Neural-network predictions for known or invented materials (not simulated directly).

We ran ML-r2SCAN on InZn4Sm5 (P4/mmm, no. 123) and found that its formation energy per atom is -0.43 eV per atom.